A fitted model's guesses for materials that may not exist

Task: estimate the ML-r²SCAN+rVV10, from the Fermi surface result for Ba2Hf2Ge15 [I-4m2].
Answer: mean plasma frequency 2.71 eV